monoclinic MoCa3O6 (Pm, no. 6)
functional: ML-r2SCAN
CBM effective mass: 2.21 m_e

triclinic CrZn2P4SO14 (P-1, no. 2)
functional: ML-r²SCAN+U
CBM effective mass: 11.7 m_e

tetragonal CaCdS2O8 (I-4m2, no. 119)
functional: ML-r2SCAN
CBM effective mass: 0.54 m_e

triclinic CrMn2Pb2O9 (P-1, no. 2)
functional: ML-r²SCAN+U
CBM effective mass: 3.4 m_e

monoclinic CaBaGeS4 (P2_1/m, no. 11)
functional: ML-r²SCAN+rVV10
CBM effective mass: 0.83 m_e

triclinic CaSiAs2S6 (P-1, no. 2)
functional: ML-r2SCAN
CBM effective mass: 0.84 m_e

trigonal V2FrSbO8 (P-3, no. 147)
functional: ML-r2SCAN
CBM effective mass: 2.9 m_e

tetragonal CdZrAs2O8 (I-4m2, no. 119)
functional: ML-r²SCAN+rVV10
CBM effective mass: 0.44 m_e

monoclinic C10H9ClCuN2O5 (C2/m, no. 12)
functional: ML-r²SCAN+rVV10
CBM effective mass: 18.1 m_e

monoclinic P14H13LaPt4 (Pc, no. 7)
functional: ML-r²SCAN+rVV10
CBM effective mass: 0.70 m_e

orthorhombic MgTe2F10 (Ibam, no. 72)
functional: ML-r²SCAN+rVV10
CBM effective mass: 1.51 m_e

triclinic MoW3Ta3LaS14 (P-1, no. 2)
functional: ML-r²SCAN+rVV10
CBM effective mass: 1.60 m_e

monoclinic La2SF4 (C2/c, no. 15)
functional: ML-r2SCAN
CBM effective mass: 7.7 m_e

Cs3MnGe2Br6Cl3 (Pc)
functional: ML-r²SCAN+U+rVV10
CBM effective mass: 0.45 m_e

C10H10OS (P-1)
functional: ML-r2SCAN
CBM effective mass: 4.7 m_e

trigonal RhLiF6 (P-31c, no. 163)
functional: ML-r2SCAN
CBM effective mass: 32 m_e